Calculated results with some random noise added

approximate HSE06 gives the C_Si-F_O complex in α-quartz SiO2 in P3221 (remark: the host may rearrange around F_O(0)) a complex binding energy for total charge 0 of 2.39 eV.
approximate HSE06 predicts that C occupying one Si site and the C-on-Si substitution side by side in 4H-SiC has a binding energy (positive if they attract) (C_Si(0) + C_Si(0) → C_Si–C_Si(0)) of -1.02 eV.
approximate HSE06 gives Hf at a site normally held by Al next to a single F atom replacing O in theta-Al2O3 a binding energy evaluated at mid-gap of -0.9 eV.
approximate HSE06 predicts that Li substituting for Al immediately neighbouring a single H interstitial in wurtzite AlN in P63mc has a charge-conserving binding energy for Li_Al(-1) + H_i(+1) → Li_Al–H_i(0) of 1.68 eV.